| formula | theory | remark | work of separation [J/m²] |
|---|---|---|---|
| orthorhombic Sr3GeO(100)/orthorhombic SrGd2O4(001) junction | ML-r²SCAN+rVV10 | this method failed a lab check | 0.90 |